Y6WO12(01-12) [R-3] covered by BaTe(100) [Fm-3m], coincidence cell 2; ML-r²SCAN+rVV10 with HSE06 band edges; valence offset (film less substrate): 2.49 eV
P63/mmc WSe2(0001) on 6H SiC(0001)A, fit 2; ML-r²SCAN+rVV10 with HSE06 band edges; valence offset (film less substrate): 0.31 eV